ML estimates for real and hypothetical materials (not first-principles results):

BPSe4 [Cmce] by ML-r²SCAN+rVV10 shifted to the HSE06 gap => birefringence at a wavelength of 589 nm 0.38